A fitted model's guesses for real and hypothetical materials (not calculations).

Within ML-r2SCAN, a (110)-oriented CoFeMnV surface [F-43m] is found to have a surface energy of 2.60 J m⁻². Within ML-r2SCAN, the interface between Mn3Nb and a-HfO2 (remark: a learned potential made the glass; this method failed a lab check) is found to have an effective workfunction Φ_eff of 3.88 eV. Within ML-r2SCAN+U+rVV10 and HSE06, Ba3(ZrO4)2·8H2O [C2/m] is found to have an optical permittivity ε_opt of 2.78. Within ML-r2SCAN, V5Mn4Ru [P4/mmm] is found to have an estimated electronic band gap of 0.00 eV. TaSiON glass (26.5 at.% Ta, 7.9 at.% Si, 32.8 at.% O and 32.8 at.% N) was studied in ML-r2SCAN+rVV10 (remark: a learned potential made the glass), where its E-modulus equals 138 GPa. C8H20N6O4S2 [P-1] was studied in ML-r2SCAN+rVV10, where its shear elastic modulus equals 7.4 GPa. Within ML-HSE06, Lu4Sc2Al3BO15 [P-1] is found to have an optical permittivity ε_opt of 3.63. SrAu9Si3 [C2/m] was studied in ML-r2SCAN, where its intraband plasma frequency equals 4.47 eV. Within ML-r2SCAN, a neutral Mg-site vacancy (V_Mg) in Al5Mg5Sn [P-6m2] (Mg-rich conditions) is found to have a defect formation energy of 0.50 eV. Within an ML model of the study of adsorption in HSE06 (starting from r2SCAN's structures), a (115)-oriented Ni15Sn4Ta surface [P4/mmm] is found to have a ΔE_O* (HSE06) of -0.88 eV. Pt2RhTa [P4/mmm] was studied in ML-r2SCAN, where its intraband plasma frequency equals 2.66 eV. Within ML-r2SCAN with HSE06 band edges, a Sn-on-S antisite (Sn_S) in stannite Ag2CdS4Sn (growth conditions giving the lowest defect formation energy) (remark: further charges may be stable) is found to have a ΔHf (EF = E_VBM + Eg/2) of 2.58 eV.